Surrogate-model predictions

- β-Ga2O3 in C2/m, Nb on Ga's site next to S on O's site: ML-predicted HSE binding energy Eb (Nb_Ga^{2+} + S_O^{0} -> (Nb_Ga-S_O)^{2+}, positive if bound) -0.27 eV